| Formula | Space group | System | Theory | Remark | Acceptor level (0/1-) above Ev [eV] |
|---|---|---|---|---|---|
| HfW2O8 | P213 | Ta on W's site | ML-DFT-HSE06 | further charges may be stable | 1.38 |
| triclinic Nb2O5Zr | P-1 | Nb self-interstitial | ML-r2SCAN with HSE06 band edges | further charges may be stable | 1.05 |
| orthorhombic Na2O3RbSc | Pmmn | vacancy on the Na sublattice | ML-r2SCAN with HSE06 band edges | further charges may be stable | 1.20 |
| AgAlSnSe4 | I-4 | Ag on Sn's site | ML-r2SCAN+rVV10 with HSE06 band edges | further charges may be stable | 0.80 |
| cubic SeSr | Fm-3m | Na on the Sr site | ML-r2SCAN+rVV10 with HSE06 band edges | further charges may be stable | 0.36 |
| tetragonal Bi3Cu2MgSbSiTe10 | I-42m | Mg-on-Si antisite | ML-DFT-HSE06 | further charges may be stable | 0.02 |
| monoclinic Na3S6Sr2Ta | C2/m | Ca on the Na site | ML-r2SCAN+rVV10 with HSE06 band edges | further charges may be stable | 2.59 |
| Si2(CN2)N2 | Aea2 | P on Si's site | ML-DFT-HSE06 | further charges may be stable | 3.90 |
| Cu2CdSiSeS3 | Cm | N on S's site | ML-DFT-HSE06 | further charges may be stable | 0.59 |
| monoclinic As3SbSe6 | P21/m | W on the As site | ML-r2SCAN+rVV10 with HSE06 band edges | further charges may be stable | 0.71 |
| orthorhombic Dy5Lu3O12 | Pmna | Be on the Dy site | ML-DFT-HSE06 | further charges may be stable; 4f levels left out | 0.92 |
| orthorhombic HgSe2Zn | Pna21 | Ga on the Zn site | ML-DFT-HSE06 | further charges may be stable | 1.42 |
| BaPbMg3F10 | C2/m | F vacancy | ML-DD-RSH-CAM | further charges may be stable | 7.89 |
| Ba3Sc4O9 | R-3m | Eu on Sc's site | ML-r2SCAN with HSE06 band edges | further charges may be stable | 3.70 |
| alpha-MgO4S | - | N on the O site | ML-r2SCAN with HSE06 band edges | further charges may be stable | 3.13 |
| monoclinic GaLa2N3 | C2/c | C on the N site | ML-r2SCAN with HSE06 band edges | further charges may be stable | 1.01 |
| rhombohedral CN2OSr2 | R-3m | S on the N site | ML-DFT-HSE06 | further charges may be stable | 3.08 |
| SrCaSn | Pnma | Li on Ca's site | ML-DFT-HSE06 | further charges may be stable | 0.00 |
| niocalite Ca7FNbO17Si4 | - | Fe on the Si site | ML-DFT-HSE06 | further charges may be stable | 1.77 |
| monoclinic BiLaO4 | C2/c | Fe on the Bi site | ML-r2SCAN with HSE06 band edges | further charges may be stable | 2.06 |
| tetragonal O5Se2Sm2Ti2 | I4/mmm | Mg on the Sm site | ML-DFT-HSE06 | further charges may be stable; 4f levels left out | 0.01 |
| monoclinic Ca3Ga2N4 | C2/c | P on the N site | ML-r2SCAN with HSE06 band edges | further charges may be stable | 3.06 |
| Li2CN2 | I4/mmm | interstitial Mg | ML-DFT-HSE06 | further charges may be stable | 4.40 |
| K3Ta2AsS11 | Cc | C on As's site | ML-r2SCAN with HSE06 band edges | further charges may be stable | 1.23 |
| monoclinic Ba3P4Sn2 | P21/c | C on the P site | ML-DFT-HSE06 | further charges may be stable | 0.50 |
| tetragonal AsCdCs | P4/nmm | vacancy on the As sublattice | ML-DD-RSH-CAM | further charges may be stable | 1.17 |
| tetragonal F2Fr | I4/mmm | vacancy on the F sublattice | ML-DD-RSH-CAM | further charges may be stable | 5.96 |
| monoclinic F6MgSe | P21/c | vacancy on the F sublattice | ML-DD-RSH-CAM | further charges may be stable | 6.65 |
| rhombohedral CeFrSe2 | R-3m | vacancy on the Ce sublattice | ML-r2SCAN+rVV10 with HSE06 band edges | further charges may be stable | 0.99 |
| tetragonal AuCs2Sn | I-42m | Na on the Sn site | ML-r2SCAN with HSE06 band edges | further charges may be stable | 0.61 |
| monoclinic P6Sc2Sr3U | C2/m | Ce on the Sc site | ML-DFT-HSE06 | further charges may be stable | 1.30 |
| rhombohedral CuO2Sc | R-3m | N on the O site | ML-r2SCAN with HSE06 band edges | further charges may be stable | 0.68 |